Learned estimates of DFT results (not simulated directly)

Task: estimate the ML-r²SCAN+rVV10 result for monolayer MoTe2 on TiS2.
Answer: rigid work of separation 0.32 J m-2

Q: What does ML-r²SCAN+rVV10 give for ML WSSe (Se side down) on a Mo(111) electrode?
A: The rigid work of separation is 1.18 J m-2.